ML-r2SCAN+rVV10 predicts that a neutral Sb vacancy in SbSr2Br5 [I4/mcm] (Sb-rich) has a defect formation energy without geometry optimisation of 1.34 eV.
ML-r2SCAN with HSE06 band edges predicts that the point defect As$_\text{i}$ in B$_8$SbAs$_7$ [F-43m] (in the growth that favours it most) (remark: further charges may be stable) has a defect formation energy of the +1 charge state for E$_F$ at the valence band edge of 6.53 eV.